Ga3CuSc2 [P-42_1m] | ML-r²SCAN | elastic constant (C12): 67 GPa
MnY2Al [I4/mmm] | ML-r²SCAN | elastic constant (C12): 31 GPa
CoZnLaSi2 [R3] | ML-r²SCAN | elastic constant (C12): 60 GPa
ZnAuBa3 [P2_1/m] | ML-r²SCAN | elastic constant (C12): 13 GPa
BO2 [R-3m] | ML-r2SCAN+U+rVV10 | elastic constant (C12): 54 GPa
ZnPd3Ni4 [Pm] | ML-r²SCAN | elastic constant (C12): 143 GPa
ZnAs2 [P2_1/c] | ML-r²SCAN | elastic constant (C12): 42 GPa
Ba2SbRuO6 [P2_1/c] | ML-r²SCAN | elastic constant (C12): 113 GPa
PdNi7Fe3ZnN3 [P3m1] | ML-r²SCAN | elastic constant (C12): 154 GPa
Fe3Ta2SbO18 [P4/mmm] | ML-r²SCAN | elastic constant (C12): 61 GPa
BeBiSb2 [I-42d] | ML-r²SCAN | elastic constant (C12): 37 GPa
La9Y6In2Bi3O30 [Imm2] | ML-r²SCAN | elastic constant (C12): 86 GPa
TaRhTe [Pbca] | ML-r²SCAN | elastic constant (C12): 55 GPa
Bi2Zr6Hf [P-62m] | ML-r²SCAN | elastic constant (C12): 82 GPa
HgErCl5 [I2_13] | ML-r2SCAN+rVV10 | elastic constant (C12): 15 GPa
Hf6Zr2Si3NiPd2 [P4/mbm] | ML-r²SCAN | elastic constant (C12): 108 GPa